{"formula": "ZnxCd1−xSe (x = 0.375)/Zn0.1875Mg0.8125Se0.75Te0.25 heterostructure (substrate: GaSb(001))", "xc": "ML-HSE06+SOC", "remark": "this method failed a lab check", "conduction band offset Ec(Zn0.1875Mg0.8125Se0.75Te0.25) − Ec(Zn0.375Cd0.625Se) [eV]": 0.94}